# Approximate values from a learned model for materials that may not exist (not simulated directly)

[ML-r²SCAN+rVV10] La2SiAsAu [Imm2, No. 44]: mean interband ε2 from 800 to 2500 nm = 16.9
[ML-r²SCAN] BiW2 [I41/amd, No. 141]: highest plasma frequency = 4.79 eV
[ML-r²SCAN] AgMg2 [P-3m1, No. 164]: interband ε2 (0.5 eV) = 30.5
[ML-r²SCAN+rVV10 shifted to the HSE06 gap] CsRb2InCl6 [P21/c, No. 14]: refractive index at long wavelengths = 1.64